# Values estimated by a neural network for known or invented materials (not first-principles results)

[ML-r²SCAN] YZrCu2Ni2Ir2 (P4mm): ρ_calc = 11.3 g/cm3
[ML-r²SCAN] Fe3RhGaIn2Ge2 (Amm2): ρ_calc = 8.25 g/cm3
[ML-r²SCAN+U+rVV10] TaO(OH) (P21/m): ρ_calc = 8.51 g/cm3
[ML-r²SCAN+rVV10] AgBiSn2Se4 (P2/m): ρ_calc = 7.08 g/cm3